Machine-learning estimates, not calculations

Task: estimate the surrogate r2SCAN+rVV10 result for I41/amd GdVO4(100) on I41/amd TbAsO4(100).
Answer: work of separation 1.66 J/m^2

Q: What does surrogate r2SCAN+rVV10 give for loellingite FeAs2(101)/cubic InP(100)?
A: The work of separation is 2.08 J/m^2.

Task: estimate the surrogate r2SCAN+rVV10 result for Pm-3m HoTl(110) on P42/mnm CoGa3(100).
Answer: work of separation 2.26 J/m^2

Q: What does surrogate r2SCAN+rVV10 give for α-Ti3SiC2(0001)/cubic LaSb(100)?
A: The work of separation is 2.27 J/m^2.

Q: What does surrogate r2SCAN+rVV10 give for monoclinic Ni5Ge3(110)/A15 Nb3Te(100)?
A: The work of separation is 3.75 J/m^2.

Q: What does surrogate r2SCAN+rVV10 give for delafossite PtCoO2(01-12)/tetragonal CuInS2(110) (remark: this method failed a lab check: work of separation)?
A: The work of separation is 1.09 J/m^2.

Q: What does surrogate r2SCAN+rVV10 give for P-3m1 Ta2C(0001) on P63/mmc PtSn(10-10)?
A: The work of separation is 3.26 J/m^2.

Q: What does surrogate r2SCAN+rVV10 give for WO2(100) (tugarinovite structure) with a Pt(001) overlayer (remark: this method has passed no lab check, and failed one on pairs that react)?
A: The work of separation is 2.26 J/m^2.

Q: What does surrogate r2SCAN+rVV10 give for orthorhombic Ca3SiO(001)/orthorhombic LiC(101)?
A: The work of separation is 1.13 J/m^2.

Task: estimate the surrogate r2SCAN+rVV10 result for hexagonal Tb(10-10)/rhombohedral MoB2(10-14).
Answer: work of separation 3.7 J/m^2

Task: estimate the surrogate r2SCAN+rVV10 result for C2 Ni5Ge3(110) on Pnma Ca2SiO4(100) (remark: this method failed a lab check: work of separation).
Answer: work of separation 1.21 J/m^2

Q: What does surrogate r2SCAN+rVV10 give for Pt(111) on C(110) (diamond structure) (remark: this method failed its lab check)?
A: The work of separation is 4.18 J/m^2.